# Predictions of a model fitted to DFT for real and hypothetical materials (not simulated directly)

Compound; Space group; Case; Method; Remark; Result
rhombohedral Ti2PN; R-3m, no. 166; -; ML-DFT-r2SCAN; -; equivalent Debye temperature for the first phonon frequency moment 642 K
orthorhombic MgPdAl; Pnma, no. 62; -; ML-r2SCAN+rVV10; -; density 5.29 g cm⁻³
GaIn4; I4/m; -; ML-DFT-r2SCAN; -; single-crystal elastic constant C33 51 GPa
SrY2Ag2; P4/mbm; -; ML-DFT-r2SCAN; -; imaginary part of the interband dielectric function at 1.25 eV 23.8
monoclinic Ti2RhIrAs2; Pm, no. 6; As-site O (OAs), at the allowed chemical potentials that minimize its formation energy; ML-r2SCAN with HSE06 band edges; further charges may be stable; E_f(q = -1, EF = E_VBM) 6.06 eV
monoclinic SrGa2As2; P2/m, no. 10; As-site Se (SeAs), at the allowed chemical potentials that minimize its formation energy; ML-r2SCAN with HSE06 band edges; further charges may be stable; E_f(q = +1, EF = E_VBM) 1.17 eV
triclinic La5Y6Ag3Au2; P-1, no. 2; -; ML-DFT-r2SCAN; -; cohesive energy with SOC 4.08 eV per atom
orthorhombic Hf3MnV2Cr2Ga4; Pmn2_1, no. 31; -; ML-DFT-r2SCAN; -; Fermi-level spin polarization magnitude 1.0 %
cubic YVF6; Fm-3m, no. 225; -; ML-r2SCAN+U and HSE06; -; strongest infrared line wavenumber 515 cm^-1
rhombohedral Ti2FeNiSb2; R3m, no. 160; -; ML-DFT-r2SCAN; -; maximum squared thickness-shear coupling factor 8.9 %
rhombohedral Ca3Sc2(TeO3)6; R-3c, no. 167; -; ML-DFT-r2SCAN; -; max. phononic bandgap width 75 cm^-1
monoclinic Ta7Mn; C2/m, no. 12; -; ML-DFT-r2SCAN; -; maximum plasma frequency 6.49 eV
monoclinic Tl2Zr2SnSe6; C2/m, no. 12; Tl antisite on the Sn site (TlSn), at the allowed chemical potentials that minimize its formation energy; ML-r2SCAN+rVV10 with HSE06 band edges; further charges may be stable; E_f(q = 0, EF = E_VBM) 0.40 eV
monoclinic Al5V18Ge2Mo12As3; P2/m, no. 10; -; ML-DFT-r2SCAN; -; spectral reflectance R(λ) at 633 nm 57.7 %
tetragonal CuLu2O4; I4_1/amd, no. 141; at T = 300 K; ML-DFT-r2SCAN; -; percentage of lattice thermal conductivity from wave-like tunnelling 9.7
GaP/AlAs0.8125P0.1875 interface, strained to In0.4375Al0.5625As0.5P0.5 (001); -; -; ML-HSE06 + spin-orbit coupling; -; estimated energy gap of the second layer 1.80 eV